{"formula": "Sr2MnRhO6", "sg": "I4/m, No. 87", "xc": "ML-r2SCAN+U", "reflectance R(λ_dip) [%]": 20.5}
{"formula": "scheelite-type CaZnF4", "xc": "ML-r2SCAN", "ionic dielectric constant": 10.3}
{"formula": "A15 trichromium silicide (110) on rhombohedral silver indium oxide (01-12)", "xc": "ML-r2SCAN+rVV10 with HSE06 band edges", "remark": "this method failed a lab check", "p-SBH [eV]": 1.75}
{"formula": "SrLu2Si2O7F2", "sg": "C2, No. 5", "xc": "ML-r2SCAN", "combined IR intensity of all vibrational modes [km/mol]": 8818}
{"formula": "Co6IO8Br", "sg": "Fm-3m", "xc": "ML-r2SCAN", "cohesive energy of the solid [eV atom⁻¹]": 4.44}
{"formula": "FeRuAuGa", "sg": "F-43m, No. 216", "xc": "ML-r2SCAN", "absorption cross section per particle volume (C_abs/V) for a small sphere immersed in water, 700 to 1350 nm [μm²/μm³]": 5.34}
{"formula": "lanthanum monosulfide/AlGaAs2 (001)", "xc": "ML-r2SCAN with HSE06 band edges", "remark": "this method failed a lab check", "p-SBH [eV]": 0.75}
{"formula": "Hf4ZnAsN2", "sg": "R3m, No. 160", "xc": "ML-r2SCAN", "unscreened Drude plasma frequency ħω_p [eV]": 3.20}